Estimated by a model fitted to DFT

compound & method & remark & work of separation [J/m²] \\
\hline
cubic YbHg (110) on hexagonal GaN (11-20) & estimated r²SCAN+rVV10 & this method failed a lab check: work of separation & 1.63 \\
Pm-3m ErMg(100) on P63/mmc Ta2AlC(0001) & estimated r²SCAN+rVV10 & - & 3.44 \\
cubic GeTe (110) on tetragonal Ba2SnO4 (001) & estimated r²SCAN+rVV10 & - & 0.56 \\
cubic NbC (100) on bcc Nb (100) & estimated r²SCAN+rVV10 & - & 5.05 \\
α-W (110) on monoclinic TaAs2 (20-1) & estimated r²SCAN+rVV10 & - & 3.53 \\
delafossite PtCoO2 (0001) on tetragonal TaO2 (100) & estimated r²SCAN+rVV10 & - & 3.9 \\
D03 Fe3Al (110) on monoclinic Nb2Se (001) & estimated r²SCAN+rVV10 & - & 2.08 \\
rhombohedral Ti8C5 (01-12) on tetragonal FeNi (001) & estimated r²SCAN+rVV10 & - & 3.63 \\
interface between Ir (111) and Hf-terminated SrHfO3 (101) & estimated r²SCAN+rVV10 & this method failed a lab check: a work of adhesion's change between two substrates & 1.57 \\
MAX-phase Ti2GaN (0001) on cubic LaRh2 (100) & estimated r²SCAN+rVV10 & - & 4.06 \\
Pm-3m TbMg(100) on Pnma CuSbS2(001) & estimated r²SCAN+rVV10 & this method failed a lab check: work of separation & 3.73 \\
fcc Au (111) on trigonal TiSe2 (0001) & estimated r²SCAN+rVV10 & - & 0.86 \\
rock-salt KH (100) on perovskite NdRhO3 (001) & estimated r²SCAN+rVV10 & - & 1.12 \\
Pmmn TaNi3(001) on Fd-3m Si(111) & estimated r²SCAN+rVV10 & this method failed a lab check: work of separation & 3.84 \\
cubic ScPd3 (111) on CsCl-type NdHg (111) & estimated r²SCAN+rVV10 & - & 2.8 \\
Pm-3m LaMg(100) on Fm-3m Al(100) & estimated r²SCAN+rVV10 & - & 2.22 \\
tetragonal MoO2 (100) on tetragonal Ba2ZnN2 (101) & estimated r²SCAN+rVV10 & this method failed a lab check: work of separation & 1.02 \\
interface between Ce (111) and 4H-type SiC (10−10) & estimated r²SCAN+rVV10 & this method failed its lab check & 3.58 \\
P3221 SiO2(10-11) on Pnma SrZrO3(001) & estimated r²SCAN+rVV10 & - & 2.38 \\
α-SrBr2 (100) on rhombohedral CrI3 (0001) & estimated r²SCAN+rVV10 & - & 0.24 \\
hexagonal Tc (10-10) on cubic Ge (111) & estimated r²SCAN+rVV10 & this method failed a lab check: work of separation & 2.98 \\
Pa-3 PdAs2(111) on Pm-3m TiRu(111) & estimated r²SCAN+rVV10 & - & 4.24 \\
I4/m Hf5Te4(100) on P2/c InTaO4(110) & estimated r²SCAN+rVV10 & this method failed a lab check: work of separation & 1.73 \\
Fd-3m Lu2Ti2O7(100) on Pca21 ZrO2(100) & estimated r²SCAN+rVV10 & - & 2.22 \\